Surrogate-model predictions

Crystal  Space group  System  Theory  Remark  Result
CdTe  -  +1 state of diffusing Co interstitials, zinc-blende  estimated r2SCAN  -  kinetic barrier to long-range diffusion 0.5 eV
HfO2  P21/c  As on the O site paired with a O vacancy carrying total charge +1, monoclinic  ML-predicted r2SCAN  -  migration barrier 2.84 eV
SnO  P4/nmm  Pd migration by the interstitial mechanism, tetragonal, charge 0  ML-r2SCAN  -  rate-limiting migration barrier 0.71 eV
alpha-GaN  -  nearest-neighbor pair of Sn on the Ga site and Li in place of one Ga atom  surrogate HSE06  -  binding energy (positive if they attract) (between neutral defects) 3.23 eV
β-Ga2O3  -  Cl replacing an O atom next to a Li atom at an interstitial site  ML-estimated HSE06  -  neutral-state association energy -0.35 eV
InP  F-43m  Al atom at an interstitial site in charge state +1, zinc-blende  estimated r2SCAN  -  migration energy 1.26 eV
β-Si3N4  -  Sr on the Si sublattice and substitutional Ag on the Si site on neighbouring sites  ML-HSE06  shallow levels aren't counted  (-4/-5) level measured from the valence band maximum 3.73 eV
orthorhombic YF3  -  diffusing Cd interstitials, q = +2  surrogate r2SCAN  -  energy barrier for diffusion (excluding formation) 1.45 eV
SiC  -  vacancy-assisted Fe on Si sites (with V_Si) in charge state -1, 3C  ML-predicted HSE06  -  migration barrier 4.21 eV
zinc-blende ZnSe  -  1NN complex of Sr substituting for Zn with an empty Se lattice site  ML-HSE06  -  binding energy for Sr_Zn(0) + v_Se(0) → Sr_Zn–v_Se(0) 0.77 eV
α-quartz SiO2  -  Mg on Si's site next to Sc on Si's site  surrogate HSE06  -  binding energy for E_F pinned at the valence band's top 1.71 eV
rutile TiO2  P42/mnm  strontium on the titanium site next to interstitial copper  ML-estimated HSE06  shallow levels aren't counted  transition level below conduction band (0/-1) 1.57 eV
HfSiO4  -  Au atom at an interstitial site in charge state +2, zircon-type  estimated r2SCAN  -  migration enthalpy 0.61 eV
α-Al2O3  -  complex of P in place of one Al atom and an O_i interstitial  ML-estimated HSE06  shallow levels aren't counted  transition level above valence band (+3/+2) 0.37 eV
hexagonal La2O3  P-3m1  Cu_i-Cu_i pair  ML-estimated HSE06  shallow levels aren't counted  +4/+3 transition level relative to the CBM (downward) 3.65 eV
monoclinic ZrO2  -  I_O-N_i complex  ML-predicted HSE06  shallow levels aren't counted  -1/-2 thermodynamic level (from VBM) 4.92 eV
c-Si  -  Be_i-N_i pair  ML-predicted HSE06  -  Fermi-level-dependent binding energy at the valence band's top 1.29 eV
tetragonal rutile SnO2  -  Ge on Sn's site next to Si on O's site  surrogate HSE06  shallow levels aren't counted  transition level above valence band (+2/0) 2.44 eV
2H-AlN  -  complex of S at a site normally held by N and Cd substituting for Al at nearest-neighbour separation  estimated HSE06  -  binding energy (positive if they attract) (Fermi level at the valence band's top) 0.06 eV
rutile GeO2  -  Ca_Ge-H_i complex  surrogate HSE06  shallow levels aren't counted  thermodynamic charge transition level (+1/0) from the valence band 0.64 eV
2H-MoS2  P63/mmc  P substituting for S beside Na substituting for Mo  ML-HSE06  -  binding energy for E_F pinned at the valence band's top 1.22 eV
zincite (ZnO)  -  Al at a site normally held by Zn as a nearest neighbour of As on the O sublattice  ML-estimated HSE06  -  equilibrium binding energy at mid-gap 0.42 eV
cubic Sc2O3  -  H_i-K_i complex  ML-estimated HSE06  -  binding energy (Fermi level at the conduction band's bottom) 0.22 eV
fluorite CeO2  -  nearest-neighbor pair of Mg in place of one Ce atom and B on the Ce site  ML-HSE06  shallow levels aren't counted  energy of the +3/+2 transition below the conduction band bottom 3.1 eV
cubic Y2O3  Ia-3  Ga_Y-Si_Y complex  ML-HSE06  -  binding energy of the +1 complex 0.67 eV
bixbyite In2O3  -  nearest-neighbour pair of K at a site normally held by In and Cl substituting for O  surrogate HSE06  shallow levels aren't counted  +1/-1 level below the conduction band minimum 1.89 eV
diamond  -  N_C-Sb_C pair  surrogate HSE06  -  binding energy with pair and constituents neutral 3.53 eV
zinc-blende GaAs  F-43m  Li_Ga substitution next to a Ni atom at an interstitial site  ML-estimated HSE06  -  binding energy of the 0 complex 1.54 eV
rhombohedral LaAlO3  -  mobile interstitial S, q = +2  surrogate HSE06  -  diffusion barrier 1.77 eV
2H-WSe2  -  Hf_W-Co_i pair  ML-predicted HSE06  -  fixed-charge binding energy for Hf_W(-2) + Co_i(+1) → Hf_W–Co_i(-1) 1.01 eV
CaF2  -  vacancy-mediated Re_Ca (V_Ca partner) in charge state -1, fluorite-type  estimated r2SCAN  -  migration barrier 2.77 eV
wurtzite BeO  P63mc  B_Be-La_Be pair  ML-HSE06  shallow levels aren't counted  ε(-2/-3) above the valence band maximum 8.31 eV